Bear in mind that Rb<sub>2</sub>Sb<sub>3</sub> has an ML-estimated bulk modulus K of 16.7 GPa.